ML estimates:

compound	space group	system	functional	defect formation enthalpy ΔHf [eV]
monoclinic divanadium pentoxide (V₂O₅)	C2/m, No. 12	neutral O vacancy, O-rich	ML-r²SCAN+rVV10	1.97
hexagonal SrGa₄O₇	P6₃/m, No. 176	neutral Sr vacancy, Sr-rich	ML-r²SCAN	10.72
rhombohedral In₃Ga₃WO₁₂	R-3, No. 148	neutral O vacancy, O-rich	ML-r²SCAN	4.35
monoclinic YMoN₃	C2/c, No. 15	neutral N vacancy, N-rich	ML-r²SCAN	2.63
orthorhombic Ti₂RuS₂O₄	Pmma, No. 51	neutral O vacancy, O-rich	ML-r²SCAN	4.15
trigonal NiGeTeO₆	P-31c, No. 163	neutral Te vacancy, Te-rich	ML-r²SCAN	10.17
monoclinic Y₃AlSn₃	C2/m, No. 12	neutral Sn vacancy, Sn-rich	ML-r²SCAN	1.67
Ni2RhF6	P42/mnm	neutral Ni vacancy, Ni-rich	ML-r²SCAN	2.06